Surrogate-model predictions

ML-predicted r2SCAN+rVV10 run on hexagonal ZrNi3 (0001)/hexagonal NbAu2 (10-10) interface finished: work of separation = 4.82 J/m²
ML-predicted r2SCAN+rVV10 run on orthorhombic Ru5Si3 (110)/cubic silicon (100) interface (remark: this method failed a lab check: work of separation) finished: work of separation = 4.09 J/m²
ML-predicted r2SCAN+rVV10 run on tetragonal ditantalum silicide (112)/cubic lithium (111) interface finished: work of separation = 2.32 J/m²
ML-predicted r2SCAN+rVV10 run on cubic gold (111)/hexagonal carbon (0001) interface finished: work of separation = 0.47 J/m²
ML-predicted r2SCAN+rVV10 run on Al3Sc(111) on C(111) (diamond structure) (remark: this method failed its lab check) finished: work of separation = 1.24 J/m²
ML-predicted r2SCAN+rVV10 run on P63/mmc Ti3SiC2(0001) on I-42m Cu2CdSiTe4(103) (remark: this method failed a lab check: work of separation) finished: work of separation = 3.08 J/m²
ML-predicted r2SCAN+rVV10 run on P63/mmc Ti2AlN(0001) on P6/mmm YCo5(10-10) finished: work of separation = 5.32 J/m²
ML-predicted r2SCAN+rVV10 run on P4/mbm Mo3B2(110) on P6/mmm BaAg5(10-10) finished: work of separation = 2.55 J/m²